Machine-learning estimates, not calculations

Imma Zn2SnO4(010) [spinel (110)] on an I-42d CdSnAs2(110) substrate
functional: surrogate r2SCAN+rVV10
work of separation (WoS): 1.58 J/m2

P-3m1 Ta2C(0001) on a F-43m GaAs(110) substrate
functional: surrogate r2SCAN+rVV10
remark: this method failed a lab check: work of separation
work of separation (WoS): 2.82 J/m2

P63/mmc ZrNi3(10-10) on Pm-3m LaPd3(100)
functional: surrogate r2SCAN+rVV10
work of separation (WoS): 3.76 J/m2

Pmn2_1 Cu2MgSiS4(010) on an Immm Rb2PtS2(001) substrate
functional: surrogate r2SCAN+rVV10
work of separation (WoS): 0.38 J/m2